Estimates for ideal, clean interfaces

We ran ML-r2SCAN+rVV10 on Immm V3B4(001) on Pm-3m ScF3(110) (remark: this method failed a lab check: work of separation) and found that its work of separation is 1.05 J/m². We ran ML-r2SCAN+rVV10 on Nb₃B₂(110) [P4/mbm] on top of InTe(100) [Fm3̄m] and found that its work of separation is 2.52 J/m². When ScNi₂(111) [Fd3̄m] on top of SrZn₂P₂(0001) [P3̄m1] is calculated with ML-r2SCAN+rVV10 (remark: this method failed a lab check: work of separation), the work of separation is 2.26 J/m². We ran ML-r2SCAN+rVV10 on SrCaSn(100) [Pnma] on top of TiO₂(101) [I4₁/amd] and found that its work of separation is 1.28 J/m². When Co(111) [Fm3̄m] on top of HfSe₃(001) [P2₁/m] is calculated with ML-r2SCAN+rVV10 (remark: this method failed a lab check: work of separation), the work of separation is 1.5 J/m². When P41212 Ti5Si4(001) on P4/mbm Nb3Si2(100) is calculated with ML-r2SCAN+rVV10, the work of separation is 4.62 J/m². We ran ML-r2SCAN+rVV10 on NiTe₂(0001) [P3̄m1] on top of MgBe₂N₂(0001) [P3̄m1] (remark: this method failed a lab check: work of separation) and found that its work of separation is 0.38 J/m². We ran ML-r2SCAN+rVV10 on CuNbO₃(110) [C2/m] on top of SnF₄(001) [I4/mmm] and found that its work of separation is 0.45 J/m². We ran ML-r2SCAN+rVV10 on Ru(101̄0) [P6₃/mmc] on top of RuAs₂(001) [Pnnm] (remark: this method failed a lab check: work of separation) and found that its work of separation is 3.64 J/m². We ran ML-r2SCAN+rVV10 on R-3c AlF3(0001) on P63/mmc BaNiO3(10-10) and found that its work of separation is 0.43 J/m². When ScAl₃(110) [Pm3̄m] on top of PdS₂(001) [Pbca] is calculated with ML-r2SCAN+rVV10 (remark: this method failed a lab check: work of separation), the work of separation is 1.6 J/m². When Ta₂Ni(211) [I4/mcm] on top of NbP(101) [I4₁md] is calculated with ML-r2SCAN+rVV10, the work of separation is 4.61 J/m².